Within ML-r²SCAN0, cesium aluminum oxide (Cs3AlO3) in P21/c is found to have an electronic contribution to the dielectric constant of 2.9.

Within ML-HSE, C2H4N2O2 in P21/c is found to have an electronic contribution to the dielectric constant of 2.7.

Ba2FeCuS4O16 in C2/m was studied in ML-HSE06, on the structure from r²SCAN+U, where its electronic contribution to the dielectric constant equals 2.7.

Within ML-HSE, rubidium silver indium fluoride (Rb2AgInF6) in Pm is found to have an electronic contribution to the dielectric constant of 2.2.